ML estimates for possibly hypothetical materials (not calculations)

We ran ML-r²SCAN+rVV10 on Cl7 Na3 Zr1 (Cm) and found that its CB1–CB2 separation is 0.04 eV.
When Ba3SeS2 (P-3m1) is calculated with ML-r²SCAN+rVV10, the CB1–CB2 separation is 1.52 eV.
We ran ML-r2SCAN meta-GGA on Ba6Ca6Mg(CO3)13 (R3) and found that its CB1–CB2 separation is 0.07 eV.
When K2 N7 P2 Sm1 (C2) is calculated with ML-r²SCAN+rVV10, the CB1–CB2 separation is 0.53 eV.